Crystal  Symmetry  Theory  Shear modulus [GPa]
indium molybdenum oxide InMo4O6  P4/mbm  ML-r2SCAN+U  74